Values estimated by a neural network for real and hypothetical materials

Calculations on the (100) face of monoclinic SrMg4Hg3Te8 (space group C2) with ML-r2SCAN yield an ionization energy of 5.76 eV. With ML-r2SCAN, we obtain for the (001) face of monoclinic C9H6Cu3O9 (space group P21/m) an ionization energy of 5.74 eV. Calculations on the (001) face of monoclinic Ho2Si2O7 (space group P21/c) with ML-r2SCAN (remark: 4f levels left out) yield an ionization energy of 6.87 eV. Calculations on the (120) surface of Be2ZnCdSe4 (space group Pmn21) with ML-r2SCAN+rVV10 yield an ionization energy of 6.10 eV. Calculations on the (11-23) face of trigonal Sr9I15BrCl2 (space group P-31m) with ML-r2SCAN+rVV10 yield an ionization energy of 6.40 eV. Calculations on the (011) face of triclinic TlHfPS5 (space group P-1) with ML-r2SCAN+rVV10 yield an ionization energy of 6.02 eV. With ML-r2SCAN, we obtain for the (10-1) face of monoclinic TlFeVSe3 (space group P21/m) an ionization energy of 4.18 eV. With ML-r2SCAN, we obtain for the (11-23) face of rhombohedral Li2LaZn2As3 (space group R3) an ionization energy of 3.99 eV. With ML-r2SCAN+rVV10, we obtain for the (01-12) face of rhombohedral AgTaF6 (space group R-3) an ionization energy of 7.72 eV. Calculations on the (13-2) face of monoclinic Sb4Mo3AsO16 (space group C2/m) with ML-r2SCAN+U+rVV10 yield an ionization energy of 6.41 eV. Calculations on the (102) face of tetragonal Ag3CuCl4 (space group I-42m) with ML-r2SCAN+rVV10 yield an ionization energy of 5.71 eV. With ML-r2SCAN, we obtain for the (021) face of orthorhombic Ba3(SO4)F4 (space group Pmma) an ionization energy of 5.81 eV. Calculations on the (100) face of orthorhombic CaZnS2 (space group Pna21) with ML-r2SCAN+D4 yield an ionization energy of 5.51 eV. With ML-r2SCAN+rVV10, we obtain for the (101) face of tetragonal BaTb2CuO5 (space group P4/mbm) (remark: 4f levels left out) an ionization energy of 3.91 eV. Calculations on the (11-3) face of monoclinic Tl2YScS4 (space group P2/m) with ML-r2SCAN+rVV10 yield an ionization energy of 4.93 eV. Calculations on the (001) face of tetragonal ordered Sr0.2Ca0.8Te (space group I4/mmm) with ML-r2SCAN yield an ionization energy of 4.77 eV. With ML-r2SCAN+U+rVV10, we obtain for the (001) face of triclinic Mn3SiTc3O12 (space group P-1) an ionization energy of 5.35 eV. With ML-r2SCAN+rVV10, we obtain for the (010) surface of AlTeI (space group Pmn21) an ionization energy of 6.20 eV. With ML-r2SCAN+U+rVV10, we obtain for the (1-10) surface of In3CuO6 (space group P-1) an ionization energy of 6.72 eV. With ML-r2SCAN, we obtain for the (010) face of orthorhombic Mn2CdGeSeS3 (space group Pmn21) an ionization energy of 5.44 eV. Calculations on the (11-20) face of trigonal ordered W0.5Mo0.5Te1.5Se0.5 (space group P3m1) with ML-r2SCAN+rVV10 yield an ionization energy of 4.85 eV. With ML-r2SCAN, we obtain for the (20-1) surface of C4H12N2S2Zn (space group C2/c) an ionization energy of 5.19 eV. With ML-r2SCAN, we obtain for the (010) face of orthorhombic BaZn2Sb2 (space group Pnma) an ionization energy of 3.82 eV. Calculations on the (101) face of orthorhombic Ge3Sb4 (space group Pnma) with ML-r2SCAN yield an ionization energy of 4.66 eV.